Estimates, from a fitted model

# ML-estimated band gap [electron volts]; ML-estimated bulk modulus [gigapascals]; ML-estimated thermal conductivity [W/m·K]
Ba₃Te₂Cl₂ is 3.2 32.2 1.15
Zr₀.₉₄Ga₀.₀₆GeTe₄ is 0.51 29.1 1.01
Ba₂Si₄O₉F₂ is 7.4 71 2.08
Ba₂Na₃NbN₄ is 2.2 58 1.96
CuO₀.₉₆S₀.₀₄ is 1.6 106 3.94
In₂NiTe₄ is 0.61 28.8 1.45
Ba₄Ge₃Se₉Br₂ is 2.0 27.9 0.59
Fd-3m NiZnV4O8 is 1.3 181 4.60